Estimates from a network trained on simulations for real and hypothetical materials.

Within an ML model of a learned potential, amorphous aluminum silicon titanium oxynitride (Al$_{0.53}$Si$_{0.44}$Ti$_{0.03}$O$_{1.511}$N$_{0.149}$) is found to have a density ρ of 2.64 g/cm^3.